Compound, Symmetry, System, Functional, Remark, Result
Ti6AlGa2W6C9, R-3m, -, ML-DFT-r2SCAN, -, Drude plasma frequency 2.80 eV
Gd3Au4Zn4, Immm, (011) surface, ML-DFT-r2SCAN, -, WF 3.44 eV
V10Ga6C, "P-31m, no. 162", (11-20) surface plane, ML-DFT-r2SCAN, -, WF 4.64 eV
YAlO3, "Pnma, no. 62", "fluorine-on-oxygen substitution (FO), under the most favorable growth conditions for the defect", ML-r2SCAN with HSE06 band edges, further charges may be stable, defect formation enthalpy with the Fermi energy at midgap -0.26 eV
Al2Si4O11, "P-1, no. 2", "carbon-on-silicon substitution (CSi), under the most favorable growth conditions for the defect", ML-r2SCAN+rVV10 with HSE06 band edges, further charges may be stable, defect formation enthalpy with the Fermi energy at midgap 1.92 eV
O in Pt at 600 K, -, -, ML-DFT-r2SCAN, -, Gibbs free energy of grain boundary segregation -0.52 eV
Ba3Mo4, "R-3m, no. 166", (10-11) surface plane, ML-DFT-r2SCAN, -, WF 2.29 eV
BiF5, "I4/m, no. 87", europium-on-bismuth substitution (EuBi), ML-r2SCAN+rVV10 with HSE06 band edges, further charges may be stable, acceptor level (0/1−) above E_v 3.14 eV
Ag3SnZr4O12, "R3m, no. 160", "neutral oxygen vacancy (VO), in the oxygen-rich limit", ML-DFT-r2SCAN, -, energy of formation 0.75 eV
cubic SiGe(110) on top of cubic HoHg(110), -, -, ML-r2SCAN+rVV10, this method failed a lab check, ideal work of separation (W_sep) 2.47 J/m²
Ra2V3O9, "P21/c, no. 14", -, ML-r2SCAN+U, -, m_e* 13.9 m₀
LaCo2P4, "I4/mmm, no. 139", (1 0 1) surface plane, ML-DFT-r2SCAN, -, WF 4.13 eV
BaCa2O3, "P21/m, no. 11", "neutral barium vacancy (VBa), in the barium-rich limit", ML-DFT-r2SCAN, -, energy of formation 6.96 eV
La2HoVO6, "P21/c, no. 14", -, ML-r2SCAN+U and HSE06, -, ε_s 25.0
Al4Cd3Si3O15, P-1, temperature: 300, ML-DFT-r2SCAN, -, "average LTC at 300 K excluding isotope scattering, from r2SCAN Boltzmann transport calculations 3.9 W/m-K"
amorphous Al42Ti36Ta16Si6 oxide, -, -, ML-r2SCAN+rVV10, a learned potential made the glass, mass density 4.40 g/cm³
Pb4Sn2TaSbO13, "P21, no. 4", -, ML-r2SCANh, -, predicted electronic band gap 2.89 eV
Sc6PtSb2, "P-62m, no. 189", "neutral platinum vacancy (VPt), in the platinum-rich limit", ML-DFT-r2SCAN, -, energy of formation 3.77 eV
Ag14Te3Se3F2, C2/m, -, ML-DFT-HSE06, -, predicted electronic band gap 0.16 eV
GeB2Ir2Pb2, "Pm, no. 6", -, ML-DFT-r2SCAN, -, average linear thermal expansion coefficient at 300 K 9.6 ppm/K
Ca3NbAs3O, "Pnma, no. 62", "(0 0 1) surface plane, from the bulk band edges", ML-DFT-r2SCAN, -, ionization potential (IP) 4.10 eV
ordered In0.5Ga0.5Sn3, "P4/mmm, no. 123", (1 0 2) surface plane, ML-DFT-r2SCAN, -, WF 4.11 eV
Pd(111)/SrHfO3(001) interface, -, -, ML-r2SCAN+rVV10 with HSE06 band edges, -, Schottky barrier to the conduction band 2.73 eV
Li2Ga2TiSiF8, "P212121, no. 19", (0 0 1) surface plane, ML-DFT-r2SCAN, -, surface energy per unit area 0.17 J/m²
trigonal AgScSe2(10-10) on top of tetragonal Sr2TiO4(001), -, -, ML-r2SCAN+rVV10, this method failed a lab check, ideal work of separation (W_sep) 0.60 J/m²
a-Si0.73Al0.27OxNy (N/(N+O) = 0.25), -, -, ML-r2SCAN with HSE06's shift, a learned potential made the glass; this method failed a lab check, predicted E_Tauc 5.73 eV
Sr2Lu2O5, "Ima2, no. 46", -, ML-DFT-r2SCAN, -, m_e* 0.50 m₀
Ba3B10O17Br2, "C2/c, no. 15", -, ML-DFT-HSE06, -, predicted electronic band gap 6.31 eV
YPd4P2, "Pnma, no. 62", -, ML-DFT-r2SCAN, -, formation energy from the elements -0.90 eV/atom
amorphous Ti64Si36 oxide, -, -, ML-DFT-HSE06, a learned potential made the glass, predicted E_g including tail states 4.21 eV
Na2CdS2, "Ibam, no. 72", -, ML-r2SCAN+rVV10, -, m_e* 0.28 m₀
face-centered cubic Rh, -, Mo in dilute solid solution, ML-DFT-r2SCAN, -, solution energy referenced to the solute's elemental chemical potential -1.04 eV